ML estimates for known or invented materials.

Ca2ZnMoN4 in Pmn21, N on Ca's site, in the growth that favours it most; ML-r²SCAN with HSE06 band edges (remark: further charges may be stable); defect formation energy E^f for a mid-gap Fermi level 4.3 eV
Y3InSe6 in R3, (10-14) surface; ML-r2SCAN; γ_surf 0.5 J/m²
(112)-oriented Pd₃Au₄Ga₇ surface in Immm; an ML model of the study of adsorption in HSE06 (starting from r²SCAN's structures); HSE06 adsorption energy of H 0.0 eV
Y₃Hf₈TaC₄ in P2/m; ML-r2SCAN; shear modulus G 62 GPa
ZnTiO₃ (zinc metatitanate) in R3̄, (101̄1)-oriented surface, from the bulk band edges; ML-r2SCAN; valence band maximum below the vacuum level 7.5 eV
SnSe₂(0001)/BaTe₃(101) junction; ML-r²SCAN+rVV10 with HSE06 band edges; valence-band offset (SnSe₂ minus BaTe₃) -0.7 eV
Nb₅Sn in C2/m; ML-r2SCAN; predicted energy band gap 0.0 eV
ordered Mg₀.₅Zn₀.₅Se in Pmn2₁, Cr_Mg center; an ML model of the study of a defect (r²SCAN, against HSE06's band edges) (remark: further charges may be stable); defect formation energy at mid-gap under the most favorable growth conditions 0.8 eV
(0001)-oriented HfP₂O₆F₂ surface in P3̄m1; ML-r2SCAN; valence band maximum below the vacuum level 8.2 eV
AlSnAu₆ in I4̄; ML-r2SCAN; B_0 118 GPa
Sb4AuBr7 in C2/m; ML-r²SCAN+U+rVV10; CBM effective mass 0.4 mₑ
Cu₂Sb on an AlP(001) substrate; ML-r2SCAN; interfacial energy per unit area (γ_int) 0.8 J/m²
Cs₄Li₃TaAs₄ in I4̄2m, V_Cs center; ML-r²SCAN with HSE06 band edges (remark: further charges may be stable); E(-/0) - E_VBM 0.2 eV
YScO₃/K₀.₅Ag₀.₅NbO₃ heterojunction on a (001) BaTiO₃ substrate; an ML model of a dielectric-dependent hybrid with spin–orbit coupling (remark: this method failed a lab check); valence-band offset (YScO₃ minus K₀.₅Ag₀.₅NbO₃) -0.4 eV
TiVB₄ in Pbam, Vac_B⁰ center, B-rich; ML-r2SCAN; energy of formation 1.7 eV
Zr6Ir2As in Immm; ML-r2SCAN; ΔH_f -0.8 eV/atom
KAg5S4 in P-1; ML-r²SCAN+rVV10; plasma energy 1.4 eV
(111)-oriented MnCo surface in P4/mmm; ML-r2SCAN; work function 4.6 eV
Hg₅Se₃Br₄ in C2/m; ML-r2SCAN; CBM effective mass 0.3 mₑ
Cs₃ThF₇ in Cm; ML-r2SCAN; B_0 28 GPa
Zr3N4 in I-43d, N vacancy; ML-HSE06 (remark: further charges may be stable); E(0/+) - E_VBM 1.5 eV
a-Si₀.₈Ga₀.₂O₁.₆₃N₀.₁₈/ML WS₂; ML-r²SCAN with hybrid band edges (remark: a learned potential made the glass; this method failed a lab check); conduction-band offset (Si₀.₈Ga₀.₂O₁.₆₃N₀.₁₈ minus WS₂) 1.8 eV
HfNi₂Ga on a GaAs(001) substrate; ML-r²SCAN with HSE06 band edges (remark: this method failed a lab check); Schottky barrier to the conduction band 0.5 eV
åkermanite (dicalcium magnesium disilicate); ML-r²SCAN+rVV10; predicted energy band gap 5.2 eV